Task: estimate the ML-r2SCAN+rVV10 result for melt-quenched amorphous Zr55N21C24 (density 2.590 g/cm³) (remark: a learned potential made the glass).
Answer: energy of formation -0.9 eV/atom

Q: What does ML-HSE give for melt-quenched amorphous Si24Se40Te36 (remark: a learned potential made the glass)?
A: The estimated band gap excluding tail states is 2.0 eV.

Task: estimate the ML-HSE06 with spin–orbit coupling result for an In0.0625Ga0.9375As/GaAs0.5625P0.4375 heterostructure, coherently strained to (001)-oriented GaAs (remark: this method failed a lab check).
Answer: conduction band lineup (second layer measured from the first layer) 0.3 eV

Q: What does ML-r2SCAN+rVV10 give for In(101) on GeO2(101) (rutile structure) (remark: this method failed a lab check)?
A: The work of separation W_sep is 1.1 J/m^2.